orthorhombic La7Mg2Co15Au5 in Cmmm, orthorhombic | ML-DFT (r2SCAN) | width of hyperbolic range: 0.00 eV
tetragonal Zr3SnPd3Au9 in P4/mmm, tetragonal | ML-DFT (r2SCAN) | width of hyperbolic range: 0.00 eV
tetragonal Al10GaSn4 in I4/m, tetragonal | ML-DFT (r2SCAN) | width of hyperbolic range: 0.00 eV
orthorhombic Sr2Pt5Ga4 in Fmmm, orthorhombic | ML-DFT (r2SCAN) | width of hyperbolic range: 0.00 eV
monoclinic Sr3PdZn in P21/m, monoclinic | ML-DFT (r2SCAN) | width of hyperbolic range: 0.00 eV
Ga6CuAg10Ge2Rh3 in R3m | ML-DFT (r2SCAN) | width of hyperbolic range: 0.00 eV
Ti4BiP in I422 | ML-DFT (r2SCAN) | width of hyperbolic range: 0.00 eV
orthorhombic Sr2ScTi2Be17Pt2 in Pmm2, orthorhombic | ML-DFT (r2SCAN) | width of hyperbolic range: 0.00 eV
tetragonal CsIr2Ge2 in I4/mmm, tetragonal | ML-DFT (r2SCAN) | width of hyperbolic range: 0.17 eV
trigonal Zr2Ta3Hg2C4 in P-3m1, trigonal | ML-DFT (r2SCAN) | width of hyperbolic range: 0.00 eV
rhombohedral Ba2Ni2Mg in R-3m, rhombohedral | ML-r2SCAN+rVV10 | width of hyperbolic range: 0.00 eV
hexagonal GeRh6Si3Sb in P-6m2, hexagonal | ML-DFT (r2SCAN) | width of hyperbolic range: 0.00 eV
orthorhombic Nd5Au2Pt in Cmc21, orthorhombic | ML-DFT (r2SCAN) | width of hyperbolic range: 0.00 eV
orthorhombic La3Zr5AsPd3 in Cmmm, orthorhombic | ML-DFT (r2SCAN) | width of hyperbolic range: 0.00 eV
Sr2AlGa2Au in P-1 | ML-DFT (r2SCAN) | width of hyperbolic range: 0.00 eV
rhombohedral Sr3Cu2Tl7 in R-3m, rhombohedral | ML-DFT (r2SCAN) | width of hyperbolic range: 0.00 eV
orthorhombic Zr6Nb5Pt in Immm, orthorhombic | ML-DFT (r2SCAN) | width of hyperbolic range: 0.00 eV
tetragonal Ta2MoPt in P4/mmm, tetragonal | ML-DFT (r2SCAN) | width of hyperbolic range: 0.00 eV
tetragonal SbTe in I4/mmm, tetragonal | ML-r2SCAN+rVV10 | width of hyperbolic range: 0.01 eV
orthorhombic Sc5MnZn10Co3Si2 in Pbam, orthorhombic | ML-DFT (r2SCAN) | width of hyperbolic range: 0.00 eV
Ba6Ca6Zn9Te2Au in R32 | ML-DFT (r2SCAN) | width of hyperbolic range: 0.00 eV
Mn4Hg3Te2Rh4 in I4/mmm | ML-DFT (r2SCAN) | width of hyperbolic range: 0.00 eV
Mn2Co2Ni2ZnGa in P-4m2 | ML-DFT (r2SCAN) | width of hyperbolic range: 0.00 eV
tetragonal Dy2MgPt3Zn4 in P-4m2, tetragonal | ML-DFT (r2SCAN) | width of hyperbolic range: 0.00 eV